Machine-learning estimates, not calculations

Within ML-estimated r²SCAN, interstitial Co diffusion in Ga₂O₃ (C2/m, #12) (β-phase, neutral) is found to have a migration barrier of 0.07 eV.
Within ML-HSE06, the Cr–vacancy complex (Crᵢ–V_N) in GaN is found to have a complex binding energy (energy cost of separating the pair) for EF at the CBM of 2.49 eV.
Within surrogate r²SCAN, diffusion of O-site Te via O vacancies in Al₂O₃ (C2/m, #12) (θ-phase, +2 charge state) is found to have a migration barrier of 2.88 eV.
The Cl–Ag complex (Cl_O–Ag_Zr) in m-ZrO₂ was studied in estimated HSE06, where its complex binding energy (energy cost of separating the pair) for Ag_Zr′′ + Cl_O• -> (Ag_Zr–Cl_O)′ equals 1.67 eV.
Nb on B's site next to O on N's site in BN (F-43m) was studied in ML-predicted HSE06, where its complex binding energy (energy cost of separating the pair) for neutral defects equals 2.6 eV.
Within estimated HSE06, interstitial Mo diffusion in SrTiO₃ (I4/mcm, #140) (tetragonal, +2 charge state) is found to have a migration barrier of 1.82 eV.
Interstitial C next to interstitial K in α-quartz SiO2 (P3221) was studied in ML-predicted HSE06, where its complex binding energy (energy cost of separating the pair) for Cᵢ• + Kᵢ• -> (Cᵢ–Kᵢ)•• equals -0.6 eV.
The Na–As complex (Naᵢ–As_Si) in 4H-SiC was studied in ML-predicted HSE06, where its complex binding energy (energy cost of separating the pair) for As_Si• + Naᵢ• + 2 e⁻ -> (As_Si–Naᵢ)× equals 0.35 eV.
The vacancy–Nb complex (V_In–Nb_Zn) in InGaZnO₄ (P2/m, #10) (ordered alloy) was studied in surrogate HSE06, where its complex binding energy (energy cost of separating the pair) for EF at the VBM equals 0.23 eV.
Within ML-predicted r²SCAN, interstitial W diffusion in ZnSe (neutral) is found to have a migration barrier of 1.09 eV.
The K–N complex (Kᵢ–N_O) in monoclinic HfO₂ (P2₁/c, #14) was studied in ML-predicted HSE06, where its complex binding energy (energy cost of separating the pair) for EF at the CBM equals 0.06 eV.
The Fe–Fe complex (Feᵢ–Feᵢ) in C (Fd3̄m, #227) was studied in ML-predicted HSE06, where its complex binding energy (energy cost of separating the pair) for neutral defects equals 1.87 eV.